Fe (110) contact to 1L-TiS3
functional: ML-r²SCAN+rVV10
unrelaxed work of separation: 3.70 J/m²

monolayer GeS on Cu(110)
functional: ML-r²SCAN+rVV10
unrelaxed work of separation: 1.72 J/m²

Al (111) contact to 1L-TiS3
functional: ML-r²SCAN+rVV10
unrelaxed work of separation: 1.41 J/m²

TaSe2 contact to 1L-PtTe2
functional: ML-r²SCAN+rVV10
unrelaxed work of separation: 0.34 J/m²

monolayer ZrNCl on HfTe2
functional: ML-r²SCAN+rVV10
unrelaxed work of separation: 0.20 J/m²

Cu (110) contact to 1L-BiOCl
functional: ML-r²SCAN+rVV10
unrelaxed work of separation: 0.53 J/m²

Ru (10-11) contact to 1L-arsenene
functional: ML-r²SCAN+rVV10
unrelaxed work of separation: 2.89 J/m²

Cu (111) contact to 1L-arsenene
functional: ML-r²SCAN+rVV10
unrelaxed work of separation: 1.22 J/m²

Ru (11-20) contact to 1L-PtSe2
functional: ML-r²SCAN+rVV10
unrelaxed work of separation: 3.88 J/m²

Ru (0001) contact to 1L-SnSe2
functional: ML-r²SCAN+rVV10
unrelaxed work of separation: 5.22 J/m²

NbC (100) contact to 1L-TiS3
functional: ML-r²SCAN+rVV10
unrelaxed work of separation: 0.84 J/m²

Ni (111) contact to 1L-MoSi2N4
functional: ML-r²SCAN+rVV10
unrelaxed work of separation: 0.52 J/m²